{"formula": "P-31m CdAs2O6(10-12) on Pca21 ZrO2(100)", "xc": "ML-r2SCAN+rVV10", "remark": "this method failed a lab check", "work of separation (WoS) [J/m²]": 1.6}
{"formula": "Cu(100) (Fm-3m) deposited on NdCuS2(110) (P2_1/c)", "xc": "ML-r2SCAN+rVV10", "remark": "this method failed a lab check", "work of separation (WoS) [J/m²]": 1.4}
{"formula": "Sb(0001) (R-3m) deposited on Cu(110) (Fm-3m), coincidence cell 4", "xc": "ML-r2SCAN+rVV10", "remark": "this method failed a lab check", "work of separation (WoS) [J/m²]": 1.6}
{"formula": "Ama2 Sr2SnS4(010) on P-3m1 La2O2S(0001)", "xc": "ML-r2SCAN+rVV10", "remark": "this method failed a lab check", "work of separation (WoS) [J/m²]": 0.6}
{"formula": "ThTe(110) (Pm-3m) deposited on ZnSe2(110) (Pa-3), coincidence cell 2", "xc": "ML-r2SCAN+rVV10", "remark": "this method failed a lab check", "work of separation (WoS) [J/m²]": 2.6}
{"formula": "TaN(10-10) (P-6m2) deposited on RhF3(10-14) (R-3c)", "xc": "ML-r2SCAN+rVV10", "remark": "this method failed a lab check", "work of separation (WoS) [J/m²]": 1.9}
{"formula": "Cu2ZnSnS4(001) (I-4) deposited on La4Ti3O12(10-14) (R-3)", "xc": "ML-r2SCAN+rVV10", "remark": "this method failed a lab check", "work of separation (WoS) [J/m²]": 1.1}
{"formula": "YH2(111) (Fm-3m) deposited on Cu(100) (Fm-3m), coincidence cell 3", "xc": "ML-r2SCAN+rVV10", "remark": "this method failed a lab check", "work of separation (WoS) [J/m²]": 2.1}
{"formula": "YPO4(100) (I4_1/amd) deposited on Ba2ZnN2(001) (I4/mmm), coincidence cell 2", "xc": "ML-r2SCAN+rVV10", "remark": "this method failed a lab check", "work of separation (WoS) [J/m²]": 0.6}
{"formula": "Pt(110) (Fm-3m) deposited on RbDyO2(10-11) (R-3m)", "xc": "ML-r2SCAN+rVV10", "remark": "this method failed a lab check", "work of separation (WoS) [J/m²]": 1.3}
{"formula": "TaBO4(110) (I4_1/amd) deposited on Ru(10-11) (P6_3/mmc), coincidence cell 4", "xc": "ML-r2SCAN+rVV10", "remark": "this method failed a lab check", "work of separation (WoS) [J/m²]": 2.1}
{"formula": "Pca21 CoAsS(010) on Pna21 ZnGeN2(010)", "xc": "ML-r2SCAN+rVV10", "remark": "this method failed a lab check", "work of separation (WoS) [J/m²]": 1.5}
{"formula": "Cu2CdSnTe4(103) (I-42m) deposited on CrN(100) (Fm-3m)", "xc": "ML-r2SCAN+rVV10", "remark": "this method failed a lab check", "work of separation (WoS) [J/m²]": 0.9}
{"formula": "YZn(110) (Pm-3m) deposited on Lu2WO6(100) (P2/c)", "xc": "ML-r2SCAN+rVV10", "remark": "this method failed a lab check", "work of separation (WoS) [J/m²]": 2.2}
{"formula": "Pnma Co2Si(001) on F-43m AlP(100)", "xc": "ML-r2SCAN+rVV10", "remark": "this method failed a lab check", "work of separation (WoS) [J/m²]": 2.8}
{"formula": "BaSnO3(110) (Pm-3m) deposited on Y4C5(100) (Pbam), coincidence cell 3", "xc": "ML-r2SCAN+rVV10", "remark": "this method failed a lab check", "work of separation (WoS) [J/m²]": 2.5}